Estimated by a model fitted to DFT

4H-SiC, Cl$_{\mathrm{C}}$–Pd$_{\mathrm{C}}$ pair by surrogate HSE06 -> binding energy (positive if they attract) (between neutral defects) 2.21 eV
ferroelectric orthorhombic HfO$_{2}$, P$_{\mathrm{O}}$–O$_{\mathrm{i}}$ pair by ML-predicted HSE06 (remark: shallow levels aren't counted) -> transition level above valence band (+3/+1) 2.89 eV
beta-Ga$_{2}$O$_{3}$, N$_{\mathrm{O}}$–Cu$_{\mathrm{i}}$ pair by surrogate HSE06 -> binding energy (positive if they attract) (Fermi level at mid-gap) 0.75 eV